Surrogate-model predictions

Interstitial N next to interstitial N in monoclinic HfO2 (space group P21/c) was studied in ML-HSE06, where its binding energy (($\mathrm{N_{i}}$-$\mathrm{N_{i}}$)′′′′′′ formed from $\mathrm{N_{i}}$′′′ + $\mathrm{N_{i}}$′′′, isolated defects minus complex) equals -1.05 eV.